# Values estimated by a neural network for possibly hypothetical materials (not calculations)

ML-r2SCAN+U gives rhombohedral MnTiV$_4$O$_{14}$ (R$\bar{3}$) a vibrational free energy F$_{vib}$ at T = 200 K of 67 meV per atom.
ML-DFT (r2SCAN) gives orthorhombic Ti$_4$YB$_6$ (Cmmm) a vibrational free energy F$_{vib}$ at T = 200 K of 77 meV per atom.
ML-DFT (r2SCAN) gives DyAgSn (I4/mmm) a vibrational free energy F$_{vib}$ at T = 200 K of -18 meV per atom.
ML-DFT (r2SCAN) predicts that CaB2O4 (Pbcn) has a vibrational free energy F$_{vib}$ at T = 200 K of 102 meV per atom.
ML-r2SCAN+rVV10 gives triclinic BaYCuSe$_3$ (P$\bar{1}$) a vibrational free energy F$_{vib}$ at T = 200 K of -8 meV per atom.
ML-DFT (r2SCAN) predicts that tetragonal RhPd$_{12}$Pt$_3$ (P4/mmm) has a vibrational free energy F$_{vib}$ at T = 200 K of -1 meV per atom.
ML-DFT (r2SCAN) predicts that PtRh2Te2Se2 (C2/m) has a vibrational free energy F$_{vib}$ at T = 200 K of 1 meV per atom.
ML-DFT (r2SCAN) predicts that BaAgCrSe3 (P21/m) has a vibrational free energy F$_{vib}$ at T = 200 K of -8 meV per atom.